crystal, space group, system, method, remark, result
LaScN2, P4/nmm, N-on-Sc antisite (N_Sc), ML-DFT-HSE06, further charges may be stable, transition level above valence band (0/-1) 1.20 eV
Te4Co5, I4/mmm, (211)-oriented surface, ML-DFT-r2SCAN, -, work function 4.60 eV
Sb2Te(0001) (P-3m1)/RbNdSe2(0001) (R-3m) contact, -, -, ML-r2SCAN+rVV10 with HSE06 band edges, this method failed a lab check; 4f levels left out, electron barrier 2.48 eV
CuNiTe2, P-3m1, -, ML-DFT-r2SCAN, -, bulk modulus 84 GPa